Properties predicted by machine learning for possibly hypothetical materials.

Calculations on a film of YIn on Ge(001) with ML-DFT-r2SCAN yield an interface energy per unit area of -0.58 J m-2. Calculations on Nb5Si3 on BAs(001) with ML-DFT-r2SCAN yield an interface energy per unit area of 1.39 J m-2. Calculations on a film of TaNi₂ on Ga₂AsSb(001) with ML-DFT-r2SCAN yield an interface energy per unit area of 0.89 J m-2. Calculations on a film of Ni₂B on H-terminated diamond(001) with ML-DFT-r2SCAN yield an interface energy per unit area of 2.56 J m-2. Calculations on a film of PtIn₂ on BAs(001) with ML-DFT-r2SCAN yield an interface energy per unit area of 0.91 J m-2. With ML-DFT-r2SCAN, we obtain for a film of GdB₂ on H-terminated diamond(110) an interface energy per unit area of 0.69 J m-2. With ML-DFT-r2SCAN, we obtain for a film of ScIr on InP(110) an interface energy per unit area of 0.30 J m-2. Calculations on a film of Pd₃P on AlGaN₂(0001) with ML-DFT-r2SCAN yield an interface energy per unit area of 1.35 J m-2. With ML-DFT-r2SCAN, we obtain for ScSi on CdS(0001) an interface energy per unit area of -1.61 J m-2. Calculations on ErZn12 on AlGaN2(000-1) with ML-DFT-r2SCAN yield an interface energy per unit area of 1.39 J m-2. With ML-DFT-r2SCAN, we obtain for Fe5Si3 on Si(001), with segregated F an interface energy per unit area of 1.07 J m-2. Calculations on ZrZn on InGaAs2(001) with ML-DFT-r2SCAN yield an interface energy per unit area of -0.26 J m-2. Calculations on a film of ScPd₃ on β-Ga₂O₃(100) with ML-DFT-r2SCAN yield an interface energy per unit area of -1.07 J m-2. With ML-DFT-r2SCAN, we obtain for a film of Nb₃Ga₂ on InGaP₂(001) an interface energy per unit area of 0.31 J m-2. Calculations on YGa2 on CdS(0001) with ML-DFT-r2SCAN yield an interface energy per unit area of -0.98 J m-2. With ML-DFT-r2SCAN, we obtain for ZrCr2 on BeTe(110) an interface energy per unit area of 0.40 J m-2. Calculations on a film of BaGe on InAlAs₂(001) with ML-DFT-r2SCAN yield an interface energy per unit area of -0.44 J m-2. Calculations on a film of Ta₃B₄ on AlN(000-1) with ML-DFT-r2SCAN yield an interface energy per unit area of 2.72 J m-2. Calculations on a film of ScIr on GaN(0001) with ML-DFT-r2SCAN yield an interface energy per unit area of 1.30 J m-2. Calculations on Sc3CoC4 on GaP(001) with ML-DFT-r2SCAN yield an interface energy per unit area of -0.28 J m-2. With ML-DFT-r2SCAN, we obtain for Ta2B on GaN(0001) an interface energy per unit area of 1.26 J m-2. With ML-DFT-r2SCAN, we obtain for a film of Nb₂Se on Ga₂AsP(001) an interface energy per unit area of 0.39 J m-2. Calculations on a film of Mg₂La on ZnO(000-1) with ML-DFT-r2SCAN yield an interface energy per unit area of -6.90 J m-2. With ML-DFT-r2SCAN, we obtain for TaAl3 on GaSb(001) an interface energy per unit area of 1.32 J m-2. Calculations on a film of Gd on 4H-SiC(000-1) with ML-DFT-r2SCAN yield an interface energy per unit area of 0.71 J m-2. Calculations on TiPt3 on Si(001), with segregated As with ML-DFT-r2SCAN yield an interface energy per unit area of 0.13 J m-2. Calculations on MgAu on AlN(0001) with ML-DFT-r2SCAN yield an interface energy per unit area of 1.74 J m-2. Calculations on a film of PtSi on Ga₂AsSb(110) with ML-DFT-r2SCAN yield an interface energy per unit area of 0.48 J m-2. Calculations on a film of LaCu₂ on InAlAs₂(001) with ML-DFT-r2SCAN yield an interface energy per unit area of -1.19 J m-2. With ML-DFT-r2SCAN, we obtain for a film of ScPt₃ on InGaAs₂(001) an interface energy per unit area of 0.67 J m-2. Calculations on BeCu on GaN(000-1) with ML-DFT-r2SCAN yield an interface energy per unit area of 0.29 J m-2. With ML-DFT-r2SCAN, we obtain for a film of PtSb on ZnO(0001) an interface energy per unit area of 1.12 J m-2.